compound & space group & case & theory & remark & transition level above valence band (+1/0) [eV] \\
\hline
Y2NaPS2 & P-3m1, no. 164 & F replacing S & ML-HSE & further charges may be stable & 1.44 \\